Estimates, from a fitted model

Columns: ML-estimated formation enthalpy per atom [eV atom⁻¹]; ML-estimated atomic volume [Å³ per atom]; ML-estimated thermal expansion coefficient α [10⁻⁶/K]; ML-estimated Debye temperature Θ_D [kelvin]
Eu₄Ti₄MnS₄O₁₂: -2.9 14.6 6.8 380
ZrSnO4: -2.9 11.8 4.2 550
Cs2Li2InI7: -1.3 41 37 110
MnBe₂: -0.23 9.0 13 770
rubidium hexafluorotitanate: -3.4 16.4 27 250
SeGe₃: -0.14 23 12 230
AlTl2I5: -0.78 40 32 97
Pd₅Si₃: -0.65 14.1 14 300
Sr3Mg: -0.03 47 22 170
Au₀.₈Pt₀.₂Al: -0.54 16.6 14 260
Pm-3m Sc2AlCr: -0.28 18.7 12 410
Pnnm Mg₂Se₃: -1.1 23 15 290
GeS3: -0.35 25 19 220
As₃O₁₀: -0.77 15.3 19 280
GdRhO₃: -2.5 11.6 8 410
Sr(GaSe₂)₂: -1.2 27 14 220
Cs₃YbSnF₈: -3.3 21 21 200
BaRbF₃: -3.6 22 23 240
Pnma NdYO₃: -3.8 14.6 9 450
Ce₃Ti₄O₁₄: -3.5 12.3 7.0 490
Rb₃CeYCl₉: -2.5 32 24 190
F4̄3m YMnPt₄: -0.79 16.7 10 270
KAg2: -0.02 25 29 170
R3̄m Sr₂Au₁₇: -0.24 18.8 15 160
iridium(III) selenide: -0.37 18.2 8 280
CoHg: 0.19 15.8 19 200
Li₈CeTe₆: -1.2 25 23 220
Sr₂CaO₃: -3.2 15.9 13 480
BaFe₁.₇₃Se₃V₀.₀₆: -1.1 25 15 190
Tl₄MnO₈: -1.1 12.8 10 280
Zn₂NCl₀.₆₄Br₀.₃₆: -0.72 17.3 12 310
zinc metagermanate: -1.9 10.1 8 490